Output of a DFT surrogate for real and hypothetical materials.

## CaMg2P2 (Aea2, no. 41)
ML-r2SCAN+rVV10 results
universal anisotropy index (5G_V/GR + KV/KR − 6): 0.156

## Li4ZnMoH4Ru4O8 (P-1, no. 2)
ML-DFT-r2SCAN results
universal anisotropy index (5G_V/GR + KV/KR − 6): 1.13

## Ca5La3Y2 (Cm, no. 8)
ML-DFT-r2SCAN results
universal anisotropy index (5G_V/GR + KV/KR − 6): 0.98

## Hf2LiSi2 (Immm)
ML-DFT-r2SCAN results
universal anisotropy index (5G_V/GR + KV/KR − 6): 0.37

## TaAlNiAg9 (Pm)
ML-DFT-r2SCAN results
universal anisotropy index (5G_V/GR + KV/KR − 6): 1.02

## Mn4Bi6P3S9O10 (R-3m, no. 166)
ML-r2SCAN+rVV10 results
universal anisotropy index (5G_V/GR + KV/KR − 6): 0.71

## LiC4N3 (P-1, no. 2)
ML-DFT-r2SCAN results
universal anisotropy index (5G_V/GR + KV/KR − 6): 5.6

## CeTiSi (I4/mmm, no. 139)
ML-DFT-r2SCAN results
universal anisotropy index (5G_V/GR + KV/KR − 6): 0.62

## Cu2RuGa (P4/mmm, no. 123)
ML-DFT-r2SCAN results
universal anisotropy index (5G_V/GR + KV/KR − 6): 1.37

## Cs2CuSb (Cmcm, no. 63)
ML-r2SCAN+rVV10 results
universal anisotropy index (5G_V/GR + KV/KR − 6): 2.28

## HfSnSe4 (Cmc2_1, no. 36)
ML-r2SCAN+rVV10 results
universal anisotropy index (5G_V/GR + KV/KR − 6): 2.34

## Ti2Pt4Zn3 (C2/m, no. 12)
ML-DFT-r2SCAN results
universal anisotropy index (5G_V/GR + KV/KR − 6): 1.01

## SrLaCuS3 (Pnma, no. 62)
ML-DFT-r2SCAN results
universal anisotropy index (5G_V/GR + KV/KR − 6): 0.31

## BaCuO2 (P6/mmm, no. 191)
ML-r2SCAN+U results
universal anisotropy index (5G_V/GR + KV/KR − 6): 4.0

## Ca3Y2Ge10 (P2_12_12, no. 18)
ML-DFT-r2SCAN results
universal anisotropy index (5G_V/GR + KV/KR − 6): 0.240

## Nd2Co(CO4)2(TeO3)2 (P-1, no. 2)
ML-r2SCAN+U results
universal anisotropy index (5G_V/GR + KV/KR − 6): 2.56

## K4PbBr6 (R-3c)
ML-r2SCAN+rVV10 results
universal anisotropy index (5G_V/GR + KV/KR − 6): 0.260

## PtGaCu (F-43m)
ML-DFT-r2SCAN results
universal anisotropy index (5G_V/GR + KV/KR − 6): 3.1

## La3InS6 (Cmc21)
ML-r2SCAN+rVV10 results
universal anisotropy index (5G_V/GR + KV/KR − 6): 0.40

## Pt2AuZn (P4/mmm, no. 123)
ML-DFT-r2SCAN results
universal anisotropy index (5G_V/GR + KV/KR − 6): 1.00

## Cs2Li2GeO4 (P-1, no. 2)
ML-DFT-r2SCAN results
universal anisotropy index (5G_V/GR + KV/KR − 6): 0.93

## CaIr4P3 (P4/mmm, no. 123)
ML-DFT-r2SCAN results
universal anisotropy index (5G_V/GR + KV/KR − 6): 1.04

## ZrGe4H (C2/c)
ML-DFT-r2SCAN results
universal anisotropy index (5G_V/GR + KV/KR − 6): 0.57

## Ca14Eu21Te2Se3 (P-6m2, no. 187)
ML-DFT-r2SCAN results
universal anisotropy index (5G_V/GR + KV/KR − 6): 0.51